Estimates for ideal, clean interfaces

## Cmcm Ta₃N₅(001) on a R-3c CaCO₃(10-14) substrate
ML-estimated r2SCAN+rVV10 results
work of separation: 1.3 J/m²

## P4₂/nmc HgI₂(001) on a Pnma Sr₂Ge(100) substrate
ML-estimated r2SCAN+rVV10 results
work of separation: 1.5 J/m²